Machine-learning estimates, not calculations

| crystal | symmetry | system | functional | remark | result |
|---|---|---|---|---|---|
| α-quartz silica | P3_221, no. 154 | complex formed by interstitial vanadium and a Ga-for-Si substitution | ML-DFT-HSE06 | - | pair binding energy for Ga(Si)^{1-} + vanadium(i)^{2+} -> (Ga(Si)–vanadium(i))^{1+} (positive if bound) 2.84 eV |
| m-HfO2 | - | single Nb atom replacing Hf directly beside the Mn_i defect | ML-HSE06 | shallow levels aren't counted | +2/+1 thermodynamic level below the CBM 2.55 eV |
| 4H-SiC | P63mc | complex of an extra, interstitial carbon atom and a nickel interstitial | ML-HSE06 | - | E_B (neutral) 1.6 eV |
| HfZrO4 | Pc | C substituting for O as a nearest neighbour of one Mn atom in place of a host Zr atom, an ordered alloy | estimated HSE06 | shallow levels aren't counted | transition level above valence band (+4/+2) 2.64 eV |
| wurtzite GaN | P63mc | W at a site normally held by Ga with Al on the Ga sublattice as its nearest neighbour | estimated HSE06 | shallow levels aren't counted | location of ε(+3/+2) above the valence band edge 1.2 eV |
| wurtzite AlN | - | first-neighbour pair formed by one Mn atom in place of a host Al atom and Na substituting for Al | ML-estimated HSE06 | shallow levels aren't counted | -1/-2 ionization level above the VBM 2.4 eV |
| cubic Sc2O3 | Ia-3 | In occupying one Sc site paired with the S_O substitutional defect at nearest-neighbour distance | ML-HSE06 | shallow levels aren't counted | ε(0/-2) − E_V 5.29 eV |
| SiGe, ordered as zinc blende (the real alloy is random) | - | substitutional C on the Ge sublattice next to a Li atom at an interstitial site | ML-predicted HSE06 | - | binding energy in the neutral charge state -0.14 eV |